Learned estimates of DFT results for materials that may not exist.

We ran ML-r2SCAN+U+rVV10 on the (102) surface of Ba<sub>3</sub>TiO<sub>5</sub> [P4/ncc, tetragonal] and found that its ionisation energy is 3.35 eV.

When the (0001) surface of Tl<sub>2</sub>TiO<sub>3</sub> [P6<sub>3</sub>/mmc, hexagonal] is calculated with ML-DFT (r2SCAN), the ionisation energy is 4.90 eV.

We ran ML-DFT (r2SCAN) on the (10-1) surface of Ca<sub>2</sub>BeZn<sub>3</sub>P<sub>4</sub> [P2<sub>1</sub>/m, monoclinic] and found that its ionisation energy is 3.99 eV.

We ran ML-DFT (r2SCAN) on the (111) surface of Li4Hf2MoWN8 [P21] and found that its ionisation energy is 4.66 eV.

When the (10-1) surface of Ba<sub>5</sub>Ge<sub>2</sub>N<sub>6</sub> [C2/m, monoclinic] is calculated with ML-DFT (r2SCAN), the ionisation energy is 1.95 eV.

We ran ML-r2SCAN+rVV10 on the (10-10) surface of BaBeSiO4 [P63] and found that its ionisation energy is 4.95 eV.

When the (1-11) surface of Ca3BTi2Si3O14F [P-1] is calculated with ML-DFT (r2SCAN), the ionisation energy is 6.79 eV.

We ran ML-r2SCAN+rVV10 on the (0001) surface of HgSi<sub>2</sub>P<sub>2</sub>Cl<sub>2</sub> [R-3m, rhombohedral] and found that its ionisation energy is 6.23 eV.

When the (100) surface of SrFeNO<sub>5</sub> [C2/c, monoclinic] is calculated with ML-DFT (r2SCAN), the ionisation energy is 5.93 eV.

When the (031) surface of K<sub>2</sub>MgSiO<sub>4</sub> [P2<sub>1</sub>/c, monoclinic] is calculated with ML-r2SCAN+rVV10, the ionisation energy is 3.98 eV.

We ran ML-r2SCAN+rVV10 on the (101) surface of FeS<sub>2</sub> [Pnnm, orthorhombic] and found that its ionisation energy is 5.05 eV.

We ran ML-DFT (r2SCAN) on the (0001) surface of Nb<sub>2</sub>InPt<sub>2</sub>S [P31m, trigonal] and found that its ionisation energy is 5.14 eV.